Estimates, from a fitted model

Columns: ML-estimated linear thermal expansion coefficient [10⁻⁶ K⁻¹]; ML-estimated volume modulus [GPa]; ML-estimated Vickers hardness [HV]; ML-estimated thermal conductivity [W/(m K)]
I4/mmm NGe3: 9.8, 74, 756, 21.9
LiSn3: 24.5, 41.9, 71, 45.6
Bi1.58Te0.42: 15.4, 37.8, 39.7, 0.79
MgTeO4: 6.7, 154, 930, 18.1
Hf2GeSe: 9.4, 137, 458, 10.4
Co5Ge3: 14.2, 183, 685, 8.4
Fe2Ge2O7: 6.4, 122, 795, 8.4
Im-3m Ti0.25B0.75: 7.0, 226, 3050, 66
Tm2W4SO14: 8.2, 81, 493, 1.92
NdCuF4: 13.5, 82, 306, 1.21
Nb0.12Ti1.88RuC: 7.8, 211, 923, 18.3
Rb4Br3Cl: 38.6, 14.9, 9.0, 2.06
TiFe2Rh: 11.0, 182, 485, 22.7
In2NiO4: 9.0, 178, 850, 7.1
In13C2: 21.3, 48.7, 96, 22.3
Sm2W3O12: 7.7, 72, 498, 2.06